## rock-salt aluminium nitride, selenium-for-nitrogen substitution (Se_N)
an ML model of the study of a defect (r2SCAN, against HSE06's band edges, with one trapped carrier's self-interaction removed) results
remark: further charges may be stable
ΔEf of the defect at midgap under optimal growth conditions for its formation: 5.7 eV

## ZnGeAsP [Cc], interstitial hydrogen (H_i), in the growth that favours it most
ML-r2SCAN with HSE06 band edges results
remark: further charges may be stable
defect formation energy E^f for a mid-gap Fermi level: 1.8 eV

## TiSn7O16 (titanium tin oxide) [Immm], missing tin atom (V_Sn), in the growth that favours it most
ML-r2SCAN with HSE06 band edges results
remark: further charges may be stable
defect formation energy E^f for a mid-gap Fermi level: 7.9 eV

## ordered In0.5Ga0.5As [P-4m2], magnesium-for-gallium substitution (Mg_Ga), in the growth that favours it most
ML-r2SCAN+rVV10 with HSE06 band edges results
remark: further charges may be stable
defect formation energy E^f for a mid-gap Fermi level: 0.3 eV

## Ge(SeO3)2 [P21/c], interstitial H, in the growth that favours it most
ML-r2SCAN with HSE06 band edges results
remark: further charges may be stable
defect formation energy E^f for a mid-gap Fermi level: 1.2 eV

## TeMoO6 [Amm2], missing oxygen atom (V_O), in the growth that favours it most
ML-r2SCAN with HSE06 band edges results
remark: further charges may be stable
defect formation energy E^f for a mid-gap Fermi level: 0.3 eV

## YGaO3 (yttrium gallium oxide) [Pnma], selenium-for-oxygen substitution (Se_O), in the growth that favours it most
ML-r2SCAN with HSE06 band edges results
remark: further charges may be stable
defect formation energy E^f for a mid-gap Fermi level: 3.6 eV

## bismuth orthogermanate (Bi4Ge3O12) [I-43d], native oxygen interstitial (O_i), in the growth that favours it most
ML-r2SCAN with HSE06 band edges results
remark: further charges may be stable
defect formation energy E^f for a mid-gap Fermi level: 1.4 eV